Estimates, from a fitted model

# ML-estimated average volume per atom [Å³]; ML-estimated formation enthalpy [eV/atom]; ML-estimated Debye temperature [K]; ML-estimated melting point [K]; ML-estimated thermal conductivity [W/mK]
Li$_{2}$SrFeTa$_{6}$N$_{6}$O$_{2}$ is 11.42 -1.44 425 2145 9.4
Ca3AlAs3 is 24.8 -1.17 317 1648 1.94
cubic Y$_{2}$BPd$_{2}$Ru$_{4}$ (Fm$\bar{3}$m) is 15.48 -0.49 306 1729 9.6
Rb$_{0.96}$K$_{0.04}$CO$_{2}$N$_{5}$ is 14.43 -0.29 242 525 1.71
KLiF$_{2}$ is 13.68 -3.07 431 1028 4.08
strontium iron niobate is 12.49 -2.91 480 2133 3.41
SiTeAs is 26.5 -0.18 208 918 3.19
monoclinic LaH$_{6}$NS$_{2}$O$_{9}$ (P2$_{1}$/c) is 10.53 -1.54 338 646 1.26
Cs$_{3}$CeZn$_{3}$Cl$_{12}$ is 31.1 -2.04 160 757 0.58
LiZr2V3O12 is 13.62 -2.85 441 1603 3.13
RbSm$_{5}$S$_{8}$ is 24.7 -2.27 261 1855 1.14
BaTiSi2.5Ru0.5O9 is 13.27 -3.04 508 1746 2.06
VSbCl$_{8}$O is 26.5 -1.10 156 338 0.81
K$_{3}$ZnHS$_{2}$Cl$_{2}$O$_{6}$ is 17.15 -1.77 281 818 1.02
RbCrWO$_{6}$ is 16.02 -2.11 254 1148 1.67
Cs$_{7}$ZrCN$_{4}$F$_{5}$ is 24.8 -1.85 158 871 0.65